Estimates, from a fitted model

# ML-estimated total thermal conductivity [W/(m K)]; ML-estimated average atomic volume [Å³]
Zr₀.₉₉Hf₀.₀₁Br₃.₁: 1.85 31
CaMg₂Sb₁.₅₂As₀.₄₈: 3.95 27
SrBaBeSb₂ (Cmc2₁, no. 36): 1.11 31
NiTa₂S₆: 8.4 18.9
YCuNi₂BiP₄: 12.1 16.7
Ba₃Mg₅FeH₁₈: 2.33 11.6
Na₂SiAs₂: 2.13 24
CsScS₂: 1.78 26
BaAg₂GeTe₄: 0.52 32
Ba₀.₁Sr₀.₉HfO₃ (Pnma, no. 62): 3.91 13.8
Hf₅As₃Pd: 6.1 18.3
ZrSbPt: 5.0 19.4
ZnNi3O4: 10.8 9.4
Ti₀.₉₁₃₅Fe₀.₁₀₁₅S₂: 3.50 18.8
Sm2Ti2S7: 0.84 20
Ho₃Sb₄Co₃: 3.22 20